compound & symmetry & system & theory & remark & result \\
\hline
copper manganese oxide (Cu2Mn3O8) & P1, triclinic & at 300 K & ML-r2SCAN+U & - & κ_lat without phonon-isotope scattering 15.1 W m⁻¹ K⁻¹ \\
intermetallic NbSn3 & I4/mmm, tetragonal & interstitial tin diffusion, path: the easiest & ML-r2SCAN on a learned potential's paths & - & barrier height for migration 0.33 eV \\
glassy Fe0.48Hf0.32B0.2 & - & - & ML-r2SCAN meta-GGA & a learned potential made the glass; the modulus is about 15% above a fully relaxed glass's & elastic modulus 138 GPa \\
Ba4 Ce1 Ge3 O14 Ti1 & P-1, triclinic & - & ML-r2SCAN meta-GGA & - & bulk modulus B0 81 GPa \\
Al(111) coating on Hf-terminated SrHfO3(101) & - & - & ML-r2SCAN+rVV10 & this method failed a lab check & separation work 1.24 J/m² \\
Al6 As9 Be2 Ge3 K1 & Iba2, orthorhombic & - & ML-r2SCAN+rVV10 & - & bulk modulus B0 57 GPa \\
Te0.28Se0.27Ga0.24Ge0.21 glass & - & - & ML-r2SCAN+D3 & a learned potential made the glass & ΔEf -0.25 eV/atom \\
ordered Ba2NI0.5Br0.5 & R-3m, rhombohedral & (0001) facet & ML-r2SCAN+rVV10 & - & IP 4.95 eV \\
indium gold oxide (In3AuO6) & P-1, triclinic & - & ML-PBEsol+U & - & low-frequency dielectric constant 14.4 \\
R-3m RbDyS2(10-14) on Pnma GdGaO3(100) & - & - & ML-r2SCAN+rVV10 & this method failed a lab check & ideal work of separation (W_sep) 0.97 J/m² \\
FePd(100) (P4/mmm) on top of BaTiO3(110) (P4mm) & - & - & ML-r2SCAN+rVV10 & this method failed a lab check & ideal work of separation (W_sep) 1.65 J/m² \\
Ca2GaNbO6 & Pc & O vacancy & ML-HSE06 hybrid DFT & further charges may be stable & (1+/0) level relative to the valence band maximum 4.01 eV \\
BaTiO3(100) (Amm2) on top of ZrW2(100) (Fd-3m) & - & - & ML-r2SCAN+rVV10 & this method failed a lab check & ideal work of separation (W_sep) 3.40 J/m² \\
Bi2 Br1 O4 Sm1 & P4/mmm, tetragonal & bismuth vacancy, in the growth that favours it most & ML-r2SCAN with HSE06 band edges & further charges may be stable & E_form (EF at midgap) 3.59 eV \\
Ba4HfN4 & P-1 & neutral N vacancy, N-rich & ML-r2SCAN meta-GGA & - & ΔEf 2.51 eV \\
Al1 La1 Mn1 O6 Sr1 & P21, monoclinic & - & ML-r2SCAN meta-GGA & without LO-TO splitting & maximum zone-center phonon frequency (no LO-TO splitting) 785 1/cm \\
ordered Hf0.75Ti0.25C & Immm, orthorhombic & - & ML-r2SCAN meta-GGA & - & formation energy from the elements -0.98 eV/atom \\
Ti0.51Bi0.24Nb0.25O2 glass & - & - & ML-r2SCAN meta-GGA & a learned potential made the glass & static relative permittivity εr 30.4 \\
Be2SeO & I-42d & - & ML-r2SCAN meta-GGA & - & electronic contribution to the dielectric constant 4.64 \\
Cd(0001) on B-ended VB2(0001) (aluminium diboride structure) & - & - & ML-r2SCAN+rVV10 & this method failed a lab check & separation work 1.68 J/m² \\
Ta0.65Bi0.18W0.12Al0.05O2.33 glass & - & - & ML-r2SCAN with HSE06's shift & a learned potential made the glass; this method failed a lab check & estimated Eg (Tauc) 4.23 eV \\
Ta0.83Y0.15Ga0.02Ox glass & - & - & ML-r2SCAN meta-GGA & a learned potential made the glass & static relative permittivity εr 18.4 \\
intermetallic NiHg4Cd & P-6, hexagonal & - & ML-r2SCAN meta-GGA & - & formation energy from the elements 0.08 eV/atom \\
β-Al0.75In0.25GaO3/β-Al0.25In0.5Ga1.25O3 heterojunction grown on β-Al0.25In0.25Ga1.5O3(001) & - & - & an ML model of a dielectric-dependent hybrid + spin-orbit coupling & this method failed a lab check & conduction band offset ΔEc (positive if lower in β-Al0.75In0.25GaO3) -0.57 eV \\